copper neptunium chloride Cu2NpCl6 (space group P21/c, no. 14); ML-r²SCAN+rVV10; CBM effective mass 21.3 m₀
Se4Sn9Te87 glass; ML-r²SCAN+rVV10 (remark: a learned potential made the glass); energy of formation from the elements 0.07 eV atom⁻¹
amorphous SiO2/HfO2 with an oxide layer of 75% Po and 25% Ba; ML-r²SCAN (remark: a learned potential made the glass; this method failed a lab check; the HfO2 is largely crystalline); threshold voltage shift -1.049 V
Ba-Sr-Ag compound Ba8Sr2Ag (space group C2/m, no. 12); ML-r²SCAN; estimated bandgap energy 0.00 eV
Zr2Co (space group P-3m1); ML-PBEsol+SOC; room-temperature resistivity 55 μΩ-cm
SiGe(001) covered by TaNi2Ga; ML-r²SCAN; interface energy 0.64 J/m2
Sc2TeO6 (space group Pm), (20-1) surface, from the bulk band edges; ML-r²SCAN; E_vac − E_VBM 7.68 eV
Rb3ZnAsSe (space group P-62m, no. 189); ML-r²SCAN; bulk modulus B0 16.1 GPa
Hg0.125Zn0.5Cd0.375S/Al0.5In0.5P heterojunction grown on AlAs(001); ML-HSE06+SOC (remark: this method failed a lab check); valence band offset Ev(Hg0.125Zn0.5Cd0.375S) − Ev(In0.5Al0.5P) -0.60 eV
iron uranium oxide FeUO4 (space group Imma, no. 74); ML-HSE06; optical dielectric constant 5.05
NiNTe (space group Immm); ML-r²SCAN; plasma energy ħω_p (r2SCAN) 3.65 eV
KCaPS4 (space group Cmc21, no. 36); ML-r²SCAN+rVV10 (remark: without LO-TO splitting); ω_max(Γ) 585 1/cm